The (012) face of AgMo2AsS3 (Pm, #6) was studied in ML-r2SCAN+rVV10, where its directionally averaged tensile surface stress equals 0.80 N/m. Within ML-r2SCAN+rVV10, the (11-1) face of AgAlSe2 (C2/c, #15) is found to have a directionally averaged tensile surface stress of 0.33 N/m. The (101) face of Fe5Si2 (Ibam, #72) was studied in ML-r²SCAN, where its directionally averaged tensile surface stress equals 1.21 N/m. The (201) face of Ba5CaO6 (C2/m, #12) was studied in ML-r²SCAN, where its directionally averaged tensile surface stress equals 1.12 N/m. Within ML-r²SCAN, the (001) face of Pd2AlGe (P2_1, #4) is found to have a directionally averaged tensile surface stress of 1.40 N/m. Within ML-r²SCAN, the (100) surface of Co8N (Fm-3m) is found to have a directionally averaged tensile surface stress of 2.27 N/m. Within ML-r2SCAN+rVV10, the (100) face of CaSmCuTe3 (P2_1/m, #11) is found to have a directionally averaged tensile surface stress of 0.20 N/m. The (10-12) face of CsScI3 (P6_3/mmc, #194) was studied in ML-r2SCAN+rVV10, where its directionally averaged tensile surface stress equals -0.07 N/m. The (100) face of Cd2SnGeP4 (I-4, #82) was studied in ML-r²SCAN, where its directionally averaged tensile surface stress equals 0.96 N/m. The (01-12) face of Ba4BiO6 (R-3c, #167) was studied in ML-r²SCAN, where its directionally averaged tensile surface stress equals 0.73 N/m. The (100) face of Sr5Mg3Ni2C5 (Pnma, #62) was studied in ML-r²SCAN, where its directionally averaged tensile surface stress equals 0.52 N/m. Within ML-r²SCAN, the (101) face of Sr2Cu2ZnO2Se2 (I4/mmm, #139) is found to have a directionally averaged tensile surface stress of 0.50 N/m.